These calculated values have been blurred a little, so none is exact

approximate r2SCAN predicts that Ge_Ta with a neighbouring V_Ta in TaC (Fm-3m) (rock-salt) (remark: The lowest form has the vacancy as far from the guest as the definition allows, so they may repel, and be kept together only by the definition) has a migration enthalpy (in all three dimensions) of 4.46 eV.
approximate HSE06 predicts that the O_i defect in the first coordination shell of a single La atom replacing Al in α-Al2O3 has a fixed-charge binding energy for La_Al(0) + O_i(-2) → La_Al–O_i(-2) of 0.5 eV.
approximate HSE06 predicts that a vacancy of Hf next to a vacancy of O in polar orthorhombic HfO2 (remark: the host may rearrange around v_Hf–v_O(+1); the host may rearrange around v_Hf(-1); v_Hf can rearrange into a lower defect) has a charge-conserving binding energy for v_Hf(-1) + v_O(+2) → v_Hf–v_O(+1) of 1.91 eV.
approximate HSE06 predicts that the Te_As-V_As pair in the -2 charge state in GaAs (zinc-blende) has a migration barrier (in all three dimensions) of 3 eV.
approximate HSE06 gives Fe at a Ti site in antiferrodistortive SrTiO3 (remark: sensitive to the host's soft mode; the perfect host can distort, which the reference lacks) an energy of the +1/-1 transition above the valence band top of 0.56 eV.
approximate HSE06 gives interstitial Sn atoms in the +2 charge state in MgO (rock-salt) a migration barrier (in all three dimensions) of 1.75 eV.
approximate r2SCAN predicts that the interstitial In atom [+3] in bixbyite Sc2O3 has a rate-limiting migration barrier (in all three dimensions) of 1.84 eV.
approximate r2SCAN gives the +3 state of La interstitial in ZnS (zinc-blende) a hopping barrier for long-range diffusion (in all three dimensions) of 0.47 eV.